## a-SiO2/a-HfO2 interface with Nb–Ti oxide interlayer (cation ratio 50:50)
ML-r²SCAN results
remark: a learned potential made the glass; this method failed a lab check; the HfO2 is largely crystalline
ΔVt: -0.16 V

## a-SiO2/a-HfO2 interface with Lu–Mg oxide interlayer (cation ratio 75:25)
ML-r²SCAN results
remark: a learned potential made the glass; this method failed a lab check; the HfO2 is largely crystalline
ΔVt: -0.26 V